Machine-learning estimates, not calculations

Formula; Space group; System; Theory; Result
monoclinic HfO2; P21/c; Lu on Hf's site next to Mg on Hf's site; estimated DFT-HSE06; binding energy (positive if they attract) (between neutral defects) 0.86 eV
4H-carborundum; -; silver substitutional on carbon paired with a magnesium substitutional on silicon; estimated DFT-HSE06; binding energy (positive if they attract) (Ag_C(+2) + Mg_Si(0) → Ag_C–Mg_Si(+2)) 2.75 eV